Q: What does ML-r²SCAN with HSE06 band edges give for WC/Si (001) (remark: this method failed a lab check)?
A: The hole barrier is 0.62 eV.

Task: estimate the ML-r²SCAN with HSE06 band edges result for CrB/Si (110), with segregated Mo (remark: this method failed a lab check).
Answer: hole barrier 0.59 eV

Task: estimate the ML-r²SCAN with HSE06 band edges result for Cr3Ga on Si(001) (remark: this method failed a lab check).
Answer: hole barrier 0.64 eV

Task: estimate the ML-r²SCAN with HSE06 band edges result for ReSi/6H-SiC (0001) (remark: this method failed a lab check).
Answer: hole barrier 1.84 eV